ML estimates (not simulated directly).

intermetallic LaScZn₄ (space group Immm) was studied in ML-r²SCAN, where its cohesive energy equals 2.68 eV/atom. Within ML-r²SCAN, Ce3ZnNi8 (space group R3m) is found to have a cohesive energy of 4.56 eV/atom. Within ML-r²SCAN, intermetallic Sr₂Pt₃ (space group P4/mbm) is found to have a cohesive energy of 4.92 eV/atom. Within ML-r2SCAN+rVV10, Cd₅H₄CuO₄ (space group P4₁2₁2) is found to have a cohesive energy of 2.88 eV/atom. lanthanum platinum arsenide (La₆PtAs) (space group I4/mmm) was studied in ML-r²SCAN, where its cohesive energy equals 4.73 eV/atom. Within ML-r2SCAN+rVV10, TlBi₆FeSn₄Te₁₈ (space group P-3m1) is found to have a cohesive energy of 2.93 eV/atom. In₆Zr₃N₈F₂ (space group P-1) was studied in ML-r2SCAN+rVV10, where its cohesive energy equals 5.08 eV/atom. intermetallic BaAu₂Bi₄ (space group P4₂/mnm) was studied in ML-r2SCAN+rVV10, where its cohesive energy equals 3.20 eV/atom. Within ML-r2SCAN+rVV10, MoSb₃Se₂ (space group P-3m1) is found to have a cohesive energy of 3.52 eV/atom. Within ML-r²SCAN, yttrium gallium silicide (YGa₂Si) (space group P4/mmm) is found to have a cohesive energy of 4.03 eV/atom. K6YSc3Ag2Sb4 (space group Cmmm) was studied in ML-r²SCAN, where its cohesive energy equals 2.94 eV/atom. sodium strontium aluminum phosphide (NaSr₂AlP₃) (space group C2/m) was studied in ML-r²SCAN, where its cohesive energy equals 3.65 eV/atom.